Rough figures, taken from calculations and perturbed at random

A complex of a C_Al substitution and a F atom occupying an O site in α-Al2O3 was studied in approximate HSE06 (remark: C_Al–F_O(-3) has rearranged away from the named sites; C_Al–F_O(-4) can rearrange into a lower defect; C_Al–F_O(-4) has rearranged away from the named sites; C_Al–F_O(-4) may not be converged; C_Al–F_O can rearrange into a lower defect), where its -3/-4 charge-state transition energy above the VBM equals 6.91 eV.
Within approximate HSE06, W in place of one Hf atom paired with a H_i interstitial in m-HfO2 is found to have a +1/0 ionization level above the VBM of 3.43 eV.
P on C's site next to S on C's site in 4H-SiC was studied in approximate HSE06, where its reaction energy gain for P_C(+1) + S_C(0) + e⁻ → P_C–S_C(0) equals 0 eV.